Surrogate-model predictions

formula; theory; remark; interfacial work of separation [J/m^2]
NbPd3(001) [I4/mmm]/ThGe(100) [Fm-3m] junction; ML-estimated r2SCAN+rVV10; -; 3.02
TaS2(0001) [P63/mmc]/Rb2P3(001) [Fmmm] junction; ML-estimated r2SCAN+rVV10; this method failed a lab check: work of separation; 0.56
NbGa3(001) [I4/mmm]/Zr(10-10) [P63/mmc] junction; ML-estimated r2SCAN+rVV10; -; 3.55
NbAs(101) [I41md]/CoPt(101) [P4/mmm] junction; ML-estimated r2SCAN+rVV10; -; 3.15
AlTi4N3(0001) [P63/mmc]/K2O(111) [Fm-3m] junction; ML-estimated r2SCAN+rVV10; this method failed a lab check: work of separation; 0.66
P31c Ge3N4(10-10) on Pnma SrSnO3(001); ML-estimated r2SCAN+rVV10; -; 1.98
TbVO4(110) [I41/amd]/AlN(10-10) [P63mc] junction; ML-estimated r2SCAN+rVV10; -; 1.74
Ti5Se4(110) [I4/m]/Nb3B2(111) [P4/mbm] junction; ML-estimated r2SCAN+rVV10; -; 2.71
P63/mmc Ta2AlC(0001) on Pm-3m LaZn(111); ML-estimated r2SCAN+rVV10; -; 3.22
Li(110) on Nb2O5(100) (B-type pentoxide structure); ML-estimated r2SCAN+rVV10; this method failed a lab check: a work of adhesion's change between two substrates; 2.26
Ti3B4(001) [Immm]/MgB2(10-10) [P6/mmm] junction; ML-estimated r2SCAN+rVV10; -; 5.28
P42/mnm RuO2(100) on Fm-3m PbS(100); ML-estimated r2SCAN+rVV10; this method failed a lab check: work of separation; 0.58
IrO2(101) [P42/mnm]/Cu2GeTe3(121) [Imm2] junction; ML-estimated r2SCAN+rVV10; -; 1.32
Ir2P(100) [Fm-3m]/WC(11-20) [P-6m2] junction; ML-estimated r2SCAN+rVV10; -; 5.95
LaCd(110) [Pm-3m]/Ta(110) [Im-3m] junction; ML-estimated r2SCAN+rVV10; -; 2.66
Ti3O(0001) [P-31c]/RbIO3(11-20) [R3m] junction; ML-estimated r2SCAN+rVV10; this method failed a lab check: work of separation; 7.06